* amorphous Co84B11C5: ML-r2SCAN (remark: a learned potential made the glass) density 8.50 g/cm³
* amorphous Si52B30Zr18 oxynitride with 9% N: ML-r2SCAN+rVV10 (remark: a learned potential made the glass) density 2.74 g/cm³
* melt-quenched amorphous Al₀.₄₅Y₀.₂₈Hf₀.₂₇O₁.₆₃₅: ML-r2SCAN+rVV10 (remark: a learned potential made the glass) density 5.75 g/cm³
* amorphous Ga76As15Mg9 oxide: ML-r2SCAN+rVV10 (remark: a learned potential made the glass) density 4.93 g/cm³